Surrogate-model predictions

[estimated r²SCAN+rVV10] Pm-3m ScPt3(111) on Pm-3m TlBr(110) (remark: this method failed a lab check: work of separation): work per unit area to separate the interface into two free surfaces = 1.1 J m-2
[estimated r²SCAN+rVV10] Fm-3m Ir (100)/P4/mmm NbIr (101): work per unit area to separate the interface into two free surfaces = 5.6 J m-2